Estimates, from a fitted model

For each compound: ML-estimated formation enthalpy [eV/atom]; ML-estimated volume per atom [Å³/atom]
strontium plutonate -3.45, 15.48
Lu2ThP6O20 -3.06, 13.97
ThH2MoO6 -2.34, 12.80
Hf2U -0.03, 23.1
PaNi3 -0.42, 14.39
PuO -3.01, 15.12
U2Ti8N9 -1.74, 10.81
Rb2NaPuCl6 -2.34, 31.0
LiPuAgTe3 -0.95, 27.8
U2Rh4S3O15 -1.77, 13.58
Er3Np2Fe3O14 -2.97, 12.52
Y2.77Th0.23Fe5O12 -2.60, 11.96
UCd 0.01, 24.3
I2O2U -2.16, 27.3